# ML estimates for possibly hypothetical materials (not first-principles results)

CaB4As4Se [R3m, no. 160] by ML-r²SCAN -> static dielectric constant ε0 12.0
LiCuCdSiS4 [Pc] by ML-r²SCAN -> static dielectric constant ε0 8.1
InB2N3 [Cc, no. 9] by ML-r²SCAN -> static dielectric constant ε0 11.3
Ra8Ca8Sb4AsP3O4 [P-1, no. 2] by ML-r²SCAN and r²SCAN+rVV10 -> static dielectric constant ε0 20.9
IrSbS4 [C2/m] by ML-r²SCAN and r²SCAN+rVV10 -> static dielectric constant ε0 13.5
SrRuO5 [R-3c, no. 167] by ML-r²SCAN -> static dielectric constant ε0 9.7
C10H10Br2O2 [Cc, no. 9] by ML-r²SCAN and r²SCAN+rVV10 -> static dielectric constant ε0 3.91
SrGa4Se7 [Pc, no. 7] by ML-r²SCAN and r²SCAN+rVV10 -> static dielectric constant ε0 13.2
Sr4MnTi3O12 [Im-3m, no. 229] by ML-r²SCAN+U and HSE06 -> static dielectric constant ε0 97
Fe17O21N3 [P1, no. 1] by ML-r²SCAN -> static dielectric constant ε0 18.4
Sm2Fe5Mo3O18 [P-1] by ML-r²SCAN+U and HSE06 -> static dielectric constant ε0 23.2
Mg2Si3O8 [C2/m] by ML-PBE0 -> static dielectric constant ε0 8.9
CrCl3·6H2O [R-3c, no. 167] by ML-r²SCAN+U, with HSE06's ε∞ -> static dielectric constant ε0 5.04
CdSr3Sc2Nb2O12 [Pn-3, no. 201] by ML-r²SCAN -> static dielectric constant ε0 61.5
eta-UO3 by ML-HSE -> static dielectric constant ε0 19.2
NiGe(SO4)3 [R3c, no. 161] by ML-r²SCAN -> static dielectric constant ε0 6.32
TlHoS2 [R-3m, no. 166] by ML-r²SCAN and r²SCAN+rVV10 -> static dielectric constant ε0 21.9
CuIn2AsS2 [I-4m2, no. 119] by ML-r²SCAN -> static dielectric constant ε0 14.7
SnTe2 [I-42d, no. 122] by ML-r²SCAN and r²SCAN+rVV10 -> static dielectric constant ε0 14.1
CaSiP2 [Pca21, no. 29] by ML-r²SCAN -> static dielectric constant ε0 16.0
Ca2TiGeB4O12 [R-3, no. 148] by ML-r²SCAN -> static dielectric constant ε0 11.4
AgCuZrS3 [Cmcm, no. 63] by ML-r²SCAN -> static dielectric constant ε0 66
HfCu8PbS8 [P-43m, no. 215] by ML-r²SCAN -> static dielectric constant ε0 10.3
PrCrO2 [R-3m, no. 166] by ML-r²SCAN -> static dielectric constant ε0 18.6